orthorhombic Ba4Hf3AlTeN (space group Imma, orthorhombic) / ML-r2SCAN meta-GGA / average linear thermal expansion coefficient at 300 K: 12.1 ppm/°C
orthorhombic ScOsB2 (space group Pnma, orthorhombic) / ML-r2SCAN meta-GGA / bulk modulus B: 245 GPa
trigonal Hf2CrCo3Pd5Au7 (space group P3m1, trigonal) / ML-r2SCAN meta-GGA / bare plasma frequency ωpl: 3.27 eV
tetragonal SrCo2V2O8 (strontium cobalt vanadate) (space group I41cd, tetragonal) / ML-r2SCAN+U / hole effective mass: 11.6 m_0